A fitted model's guesses for known or invented materials:

We ran ML-hybrid DFT (HSE06) on Ba on Th's site in Cs2BaThS4 [R3m] (remark: further charges may be stable) and found that its donor level (+/0) above Ev is 0.68 eV. We ran ML-r2SCAN with HSE06 band edges on interstitial H in Zn2SnO4 [Cmmm] (remark: further charges may be stable) and found that its donor level (+/0) above Ev is 2.45 eV. When Pd on Sc's site in Sc3GaTe6 [Cmc21] is calculated with ML-hybrid DFT (HSE06) (remark: further charges may be stable), the donor level (+/0) above Ev is 0.04 eV. When the point defect Al(Si) in S3Si [No. 2] is calculated with ML-r2SCAN+rVV10 with HSE06 band edges (remark: further charges may be stable), the donor level (+/0) above Ev is 0.48 eV.